Task: estimate the ML-r2SCAN+rVV10 with HSE06 band edges result for PtSe2 monolayer/Sn (101) (remark: this method failed a lab check).
Answer: n-type Schottky barrier height 0.7 eV

Q: What does ML-HSE06 give for an O_S center in Ge2SiS4 [P2_1/c] (remark: further charges may be stable)?
A: The (+1/0) thermodynamic transition level above the valence band edge is 0.1 eV.

Task: estimate the ML-r2SCAN result for the (010) surface of Ni3V2Se8 [P21/c].
Answer: ionisation energy 5.5 eV

Q: What does ML-r2SCAN+rVV10 give for Pa-3 FeS2(100) on P42/mnm TiO2(100) (remark: this method failed a lab check)?
A: The interfacial work of separation is 0.8 J m-2.

Task: estimate the ML-r2SCAN+rVV10 result for a neutral V_Te center in Mn3K2Te4 [Ibam] (tellurium-rich environment).
Answer: energy of formation 3.3 eV

Task: estimate the ML-r2SCAN+rVV10 with HSE06 band edges result for a ScAl3 (110)/SrF2 (110) stack, fit 4 (remark: this method failed a lab check).
Answer: n-type Schottky barrier height 1.7 eV

Q: What does ML-r2SCAN+rVV10 with HSE06 band edges give for Pa-3 MgTe2(110) on P63/mmc GaSe(0001)?
A: The VBO (MgTe2 − GaSe) is 0.2 eV.

Q: What does ML-r2SCAN+rVV10 give for ZrS2 monolayer/VN (100)?
A: The unrelaxed separation energy per unit area is 0.9 J m-2.

Task: estimate the ML-r2SCAN+rVV10 result for CdGdCsTe3 [Cmcm] (remark: without LO-TO splitting).
Answer: maximum zone-center phonon frequency (no LO-TO splitting) 166 cm^-1

Task: estimate the ML-r2SCAN+rVV10 result for C8H6ClIN2O3 [P-1].
Answer: hole mass 6 mₑ

Q: What does ML-r2SCAN+rVV10 give for Pd5Sc9Ca6 [P4/mmm]?
A: The rigidity modulus is 19 GPa.

Task: estimate the ML-r2SCAN+rVV10 with HSE06 band edges result for Ag(001) on CaMoO4(112) (scheelite structure).
Answer: n-type Schottky barrier height 0.6 eV